Estimated by a model fitted to DFT

{"compound": "baddeleyite-type HfO₂", "system": "Ca-Na pair (Ca_Hf–Naᵢ)", "method": "ML-estimated HSE06", "remark": "shallow levels aren't counted", "charge-state transition level (1-/1+) referenced to the VBM [eV]": 0.96}
{"compound": "wurtzite GaN", "space_group": "P63mc", "system": "Ge on Ga's site next to Zn on Ga's site", "method": "surrogate HSE06", "association energy (positive = bound) for Ge_Ga (q = +1) + Zn_Ga (q = -1) ⇌ (Ge_Ga-Zn_Ga) (q = 0) [eV]": 0.52}